Estimates, from a fitted model

Columns: ML-estimated longitudinal sound velocity [km/s]; ML-estimated enthalpy of formation ΔH_f [eV/atom]; ML-estimated volume per atom [Å³/atom]; ML-estimated thermal conductivity [W m⁻¹ K⁻¹]
RbCdInSe3, 2.8 -0.9 31.2 0.91
Mn2HfO4, 5.7 -2.8 12.12 3.40
Ba2SiSe4, 3.2 -1.7 29.9 0.82
Y0.05Ho0.95, 3.1 -0.08 31.1 9.1
RbY2Ag3Te5, 3.1 -1.0 30.4 0.65
Fe0.96Co0.04, 5.8 0.01 11.78 64
CoPTi, 7.7 -1.1 12.35 11.1
Ni3GeC2, 6.1 0.02 10.15 31.1
CdSnAsP, 4.3 -0.17 26.3 4.52
Mo4P6W3Se3S6, 4.5 -0.71 17.95 8.2
CdSnSb2, 3.5 -0.05 33.9 3.41
P4Hg, 4.0 -0.03 20.9 2.58
SrMg(CO3)2, 6.4 -2.4 11.31 3.14
La3ReS8, 4.3 -1.7 23.2 1.55
Ga2AgPSe2, 4.3 -0.53 23.0 1.21
Er2OsC2, 4.7 -0.57 15.30 7.4
OsPTe (P21/c), 5.3 -0.37 18.43 12.0
Mg2SnH2O5, 6.9 -2.2 9.21 5.5
EuMn0.6Fe0.4O3, 5.9 -2.7 11.66 2.76
Na0.99Ca0.032Mg0.01Al0.968Si2O6, 9 -3.2 10.07 6.0
LaSiW, 4.0 -0.47 21.7 4.49
VTe3Sn, 2.9 -0.37 27.9 0.95
Os3N, 5.5 0.10 12.04 34.8
EuMn2, 3.6 -0.05 20.1 2.84